Estimates for ideal, clean interfaces

ML-r²SCAN+rVV10 predicts that orthorhombic ScGe(010) grown on tetragonal Zr3Si(100) has a W_sep of 2.65 J/m².
ML-r²SCAN+rVV10 gives tetragonal CuGaTe2(110) grown on SiC(110) [F-43m] a W_sep of 1.47 J/m².
ML-r²SCAN+rVV10 predicts that tetragonal Zr5Te4(100) grown on cubic YB12(110) has a W_sep of 1.65 J/m².
ML-r²SCAN+rVV10 gives trigonal Sc2C(10-10) grown on trigonal GeO2(10-10) (remark: this method failed a lab check: work of separation) a W_sep of 3.64 J/m².